| compound | symmetry | method | electron work function [eV] |
|---|---|---|---|
| (110) VFeNi2 surface | P4/mmm | ML-r²SCAN | 4.36 |
| (101) V5Ga4Si6 surface | Pnma | ML-r²SCAN | 4.50 |
| (100) CrAs2 surface | Amm2 | ML-r²SCAN | 4.81 |
| (011) Co5ScC2 surface | Immm | ML-r²SCAN | 3.62 |